Machine-learning estimates, not calculations

## Ni (111) on top of YAlO₃ (010) (orthorhombic perovskite structure)
ML-r2SCAN+rVV10 results
remark: this method failed a lab check: a work of adhesion's change between two substrates
interfacial work of separation: 2.12 J/m2